Learned estimates of DFT results for real and hypothetical materials (not first-principles results):

ML-r2SCAN+U shifted to the HSE06 gap run on Cd5MnO6 (space group C2/m) finished: birefringence at 589 nm = 0.045
ML-r2SCAN shifted to the HSE06 gap + spin-orbit coupling run on Ca3GaBi3B2O12 (space group P-1) finished: birefringence at 589 nm = 0.081